Rough figures, taken from calculations and perturbed at random

| Crystal | Symmetry | System | Theory | Remark | Result |
|---|---|---|---|---|---|
| silicon | - | extra, interstitial N atom beside S in place of one Si atom | approximate HSE06 | - | reaction energy gain for S_Si(+1) + N_i(0) → S_Si–N_i(+1) 1.83 eV |
| HfZrO4 | Pc | Sr_Hf substitution next to a H_i interstitial, an ordered alloy | approximate HSE06 | the host may rearrange around Sr_Hf–H_i(+2); the host may rearrange around Sr_Hf(+1) | binding energy (positive if they attract) (Sr_Hf(+1) + H_i(+1) → Sr_Hf–H_i(+2)) 0.28 eV |